Estimates, from a fitted model

# ML-estimated Debye temperature [kelvins]
BaAl2S4 = 291
GdTa3O10 = 440
P3Pd = 400
Ca3In2Si3Se12 = 225
Ca0.7Sr0.3Mn2Sb2 = 243
RbP2 = 189
Ba3ZnPtO6 = 324
Li2LaAgGe6O15 = 399
Co4Sb6O13 = 267
YbCr0.9Ga0.1Ge = 251
YbCdNi = 213
LaNiSi3 = 441
ScSiTe3 = 193
Na2.99Li1.01H8N4 [I-4] = 427
Nb1.24Fe1.76 = 427
H4BC3ClO2 = 275
V0.4Fe0.6 = 474
RbCu4Ge12 = 297
Ce0.6Y0.4Pb = 173
La0.9Ce0.1Os4P12 = 502
V0.93Ta0.07 = 350
PtSe0.85O0.15 = 194
Sr5Bi3 = 170
MnAgH12N3F6 = 323
Lu2Ga8Fe = 295
Sc(SrAl)6 = 281
ErAs2C2 [P4/nmm] = 264
LuAgZr4 = 239
PtPd2 = 266
AuNbAs [Im-3m] = 227
CePt2Pb = 171
SrY2NiO5 = 420